# ML estimates for possibly hypothetical materials (not first-principles results)

formula  theory  remark  band offset CBM(insulator) − CBM(semiconductor) [eV]
a-Ti₀.₈Si₀.₂O₂ deposited on Si₃Ge  ML-r²SCAN with hybrid band edges  a learned potential made the glass; this method failed a lab check  0.6
a-Ge₀.₇Ta₀.₃O₁.₄₅ deposited on 4H-SiC  ML-r²SCAN with hybrid band edges  a learned potential made the glass; this method failed a lab check  0.4
a-Zr₀.₈P₀.₂O₁.₉ deposited on 4H-SiC  ML-r²SCAN with hybrid band edges  a learned potential made the glass; this method failed a lab check  0.8
a-Mg₀.₅B₀.₅O₁.₅Ga₀.₁₇ deposited on 4H-SiC  ML-r²SCAN with hybrid band edges  a learned potential made the glass; this method failed a lab check  1.0
amorphous Al0.5Ti0.5O1.27P0.32 on monolayer WSe2  ML-r²SCAN with hybrid band edges  a learned potential made the glass; this method failed a lab check  0.5
a-Zr₀.₈B₀.₂O₁.₆₃N₀.₁₈ deposited on GaN  ML-r²SCAN with hybrid band edges  a learned potential made the glass; this method failed a lab check  1.4
a-Sm₀.₆Hf₀.₄O₁.₇ deposited on GaN  ML-r²SCAN with hybrid band edges  a learned potential made the glass; this method failed a lab check; 4f levels left out  1.6
a-In₂Ti₂O₇ deposited on Ge  ML-r²SCAN with hybrid band edges  a learned potential made the glass; this method failed a lab check  0.9
amorphous Ti0.6Zr0.4O2 on InGaAs2  ML-r²SCAN with hybrid band edges  a learned potential made the glass; this method failed a lab check  1.7
a-Tb₀.₇Hf₀.₃ON₀.₄₃ deposited on Si  ML-r²SCAN with hybrid band edges  a learned potential made the glass; this method failed a lab check; 4f levels left out  1.2
amorphous Ge0.9In0.1O1.95 on 4H-SiC  ML-r²SCAN with hybrid band edges  a learned potential made the glass; this method failed a lab check  -0.4
amorphous Y0.6Mg0.4O1.3 on GaN  ML-r²SCAN with hybrid band edges  a learned potential made the glass; this method failed a lab check  1.3
a-Ga₀.₈Nb₀.₂O₁.₇ deposited on GaAs  ML-r²SCAN with hybrid band edges  a learned potential made the glass; this method failed a lab check  0.6
a-Er₂Mg₂O₅ deposited on ML MoTe₂  ML-r²SCAN with hybrid band edges  a learned potential made the glass; this method failed a lab check; 4f levels left out  2.6
amorphous Dy2Ti2O7 on GaN  ML-r²SCAN with hybrid band edges  a learned potential made the glass; this method failed a lab check; 4f levels left out  1.1
amorphous Y0.8Al0.2O1.5 on SiGe3  ML-r²SCAN with hybrid band edges  a learned potential made the glass; this method failed a lab check  2.4
a-B₀.₆Mg₀.₄O₁.₃ deposited on Si  ML-r²SCAN with hybrid band edges  a learned potential made the glass; this method failed a lab check  2.6
amorphous Sc0.9Y0.1O1.5 on monolayer WS2  ML-r²SCAN with hybrid band edges  a learned potential made the glass; this method failed a lab check  2.5
amorphous Y0.6Si0.4O1.24N0.31 on monolayer MoS2  ML-r²SCAN with hybrid band edges  a learned potential made the glass; this method failed a lab check  3.0
a-Si₀.₈Hf₀.₂O₁.₇₁N₀.₁₉ deposited on GaN  ML-r²SCAN with hybrid band edges  a learned potential made the glass; this method failed a lab check  3.4
a-B₀.₇Si₀.₃ON₀.₄₃ deposited on ML MoS₂  ML-r²SCAN with hybrid band edges  a learned potential made the glass; this method failed a lab check  3.1
a-Hf₀.₉Ca₀.₁O₁.₆₃N₀.₁₈ deposited on GaN  ML-r²SCAN with hybrid band edges  a learned potential made the glass; this method failed a lab check  1.7
a-Ho₀.₇Ti₀.₃ON₀.₄₃ deposited on GaN  ML-r²SCAN with hybrid band edges  a learned potential made the glass; this method failed a lab check; 4f levels left out  0.9
amorphous Si0.8Sr0.2O1.8 on 4H-SiC  ML-r²SCAN with hybrid band edges  a learned potential made the glass; this method failed a lab check  2.4